Formula; Symmetry; Case; Method; Remark; Result
Ga2VO4(PO4); Amm2; -; ML-GW (G0W0@r²SCAN); -; estimated band gap 6.2 eV
CuAu(101)/quartz-structured SiO2(0001); -; -; ML-r²SCAN+rVV10 with HSE06 band edges; -; n-type barrier height 2.7 eV
amorphous aluminum phosphorus silicon oxide (Al0.68P0.21Si0.11O1.765); -; -; ML-r²SCAN with HSE06's shift; "a learned potential made the glass; this method failed a lab check"; estimated optical band gap Eg from the Tauc plot 6.4 eV
yttrium cobalt bismuth nitride Y7Co16BiN16; P-1; neutral cobalt-site vacancy, Co-rich regime; ML-r2SCAN; -; formation energy E_f 0.3 eV
Pa2ReB4W3C6; R3m; -; ML-r2SCAN; -; plasma frequency ωp 2.4 eV
Ag4MnGe2S7; Cc; -; ML-HSE06; -; estimated band gap 2.1 eV
ScPd2Ga/In2AsP(001) contact; -; -; ML-r2SCAN; -; energy per unit interface area 0.3 J m-2
silver indium tungsten oxide AgInW2O8; C2/c; -; ML-r2SCAN; without LO-TO splitting; maximum zone-center phonon frequency (no LO-TO splitting) 917 cm^-1
Y5Cu9Sb3IrS16; P-6m2; neutral sulfur-site vacancy, S-rich regime; ML-r2SCAN; -; formation energy E_f 2.3 eV
amorphous Sn43Ge39Al9Zn9 oxide; -; -; ML-r²SCAN+rVV10; a learned potential made the glass; elastic modulus (E) 101 GPa
intermetallic Y5Hf11ScNi2; I4/mmm; -; ML-r2SCAN; -; rigidity modulus 40 GPa
Mg7Zr(GaO3)6; R-3; rhodium-on-magnesium substitution, in the growth regime where the defect forms most readily; ML-r²SCAN with HSE06 band edges; further charges may be stable; ΔHf (EF = E_VBM + Eg/2) 0.4 eV
intermetallic AgCd2; Fm-3m; -; ML-r2SCAN; -; E_f 0.0 eV per atom
ordered In1.5Al0.5O3; R-3; arsenic-on-oxygen substitution, in the growth regime where the defect forms most readily; ML-r²SCAN with HSE06 band edges; further charges may be stable; ΔHf (EF = E_VBM + Eg/2) 3.5 eV
LaWSbO6; I4mm; -; ML-r2SCAN; -; E_f -2.4 eV per atom
titanium niobium gallium boride TiNbGa4B8; R3m; -; ML-r2SCAN; -; plasma frequency ωp 4.8 eV
intermetallic RuCu4Zn5; Pmmm; neutral copper-site vacancy, Cu-rich regime; ML-r²SCAN+rVV10; -; formation energy E_f 0.6 eV
Ti2Zn4Bi2As2H2O15; Cm; -; ML-r2SCAN; -; estimated band gap 3.0 eV
sodium manganese vanadium oxide Na6Mn3V4O16; Cm; -; ML-r²SCAN+U; -; effective mass of holes 10 m_e
Mg5Gd6O14; P-1; interstitial Gd, in the growth that favours it most; ML-r²SCAN with HSE06 band edges; further charges may be stable; ΔHf (EF = E_VBM + Eg/2) -0.1 eV
manganese chromium telluride Mn3CrTe8; R-3m; -; ML-r²SCAN+U+rVV10; -; estimated band gap 0.0 eV
R-3c GaF3(01-12) on a R-3m LiRhO2(0001) substrate; -; -; ML-r²SCAN+rVV10 with HSE06 band edges; -; valence band offset (GaF3 relative to LiRhO2) -6.0 eV
barium tin oxide Ba4Sn3O10; I4/mmm; potassium-on-barium substitution, in the growth regime where the defect forms most readily; ML-r²SCAN with HSE06 band edges; further charges may be stable; ΔHf (EF = E_VBM + Eg/2) 0.6 eV
CuW/amorphous ZrO2 interface; -; -; ML-r2SCAN; "a learned potential made the glass; this method failed a lab check"; effective work function (EWF) 4.0 eV
Pm-3m Pd3Sn(100) on Fm-3m TaAs(100); -; -; ML-r²SCAN+rVV10; this method failed a lab check; work per unit area to separate the interface into two free surfaces 2.9 J m-2
hafnium copper germanide HfCuGe; Pnma; (100)-oriented surface; ML-RPBE; -; ΔE_F (RPBE) -2.4 eV
SrNbO2N; Pmn2_1; -; ML-r2SCAN; -; estimated band gap 1.6 eV
titanium carbide TiC; P-6m2; (10-11)-oriented surface; ML-RPBE; -; ΔE_O (RPBE) -1.9 eV
Pt3Tc/amorphous ZrO2 interface, interfacial oxygen 4.5 nm⁻²; -; -; ML-r2SCAN; "a learned potential made the glass; this method failed a lab check"; effective work function (EWF) 5.4 eV
scandium mercury nitride Sc3HgN; Pm-3m; -; ML-r²SCAN, quasi-harmonic to first order; -; mean linear thermal expansion coefficient at 300 K from r2SCAN 9 ppm/°C
amorphous SiO2/HfO2 with a mixed-oxide dipole layer (50% Tc, 50% Pa, 3.6×10¹⁴ cations/cm²); -; -; ML-r2SCAN; "a learned potential made the glass; this method failed a lab check; the HfO2 is largely crystalline"; change in threshold voltage -0.27 V
Pd2Si/β-Ga2O3(001) contact; -; -; ML-r2SCAN; -; energy per unit interface area 1.2 J m-2